Surrogate-model predictions

[ML-estimated r2SCAN+rVV10] orthorhombic Cu2SnTe3(121)/tetragonal TiAl3(112) stack: work of separation W_sep = 1.48 J m-2
[ML-estimated r2SCAN+rVV10] orthorhombic Pt2Ge3(100)/tetragonal HfO2(001) stack (remark: this method failed a lab check: work of separation): work of separation W_sep = 0.87 J m-2
[ML-estimated r2SCAN+rVV10] cubic TiRu(100)/δ-UO3(110) stack (remark: this method failed a lab check: work of separation): work of separation W_sep = 3.28 J m-2
[ML-estimated r2SCAN+rVV10] L12 ThRh3(100)/tetragonal ZnSnAs2(100) stack (remark: this method failed a lab check: work of separation): work of separation W_sep = 4.03 J m-2
[ML-estimated r2SCAN+rVV10] C15 MgCu2(111)/tetragonal ZrSiSe(001) stack: work of separation W_sep = 1.1 J m-2
[ML-estimated r2SCAN+rVV10] P21/c As2Se3(010) on Pmna PdP2O6(010): work of separation W_sep = 0.32 J m-2
[ML-estimated r2SCAN+rVV10] F-43m CuCl(110) on R-3m Bi2Te2Se(0001): work of separation W_sep = 0.26 J m-2
[ML-estimated r2SCAN+rVV10] C15 ZrW2(100)/fcc Al(110) stack: work of separation W_sep = 4.44 J m-2
[ML-estimated r2SCAN+rVV10] L12 NbRh3(110)/chalcopyrite MgGeP2(100) stack (remark: this method failed a lab check: work of separation): work of separation W_sep = 3.37 J m-2
[ML-estimated r2SCAN+rVV10] hexagonal Mg(10-11)/orthorhombic AlGaN2(100) [wurtzite (11-20)] stack (remark: this method failed a lab check: work of separation): work of separation W_sep = 1.82 J m-2
[ML-estimated r2SCAN+rVV10] Fm-3m YP(100) on Im-3m Na(100): work of separation W_sep = 0.66 J m-2
[ML-estimated r2SCAN+rVV10] WC-type ZrTe(10-10)/TaN(10-10) [P-62m] stack: work of separation W_sep = 1.65 J m-2